# Learned estimates of DFT results for materials that may not exist

We ran ML-r²SCAN+rVV10 on K3YNp2Se6 (space group C2/m) and found that its CBM effective mass is 0.46 m_0.
We ran ML-r²SCAN+rVV10 on Cs2Ag2ThSe4 (space group C2/m) and found that its CBM effective mass is 0.71 m_0.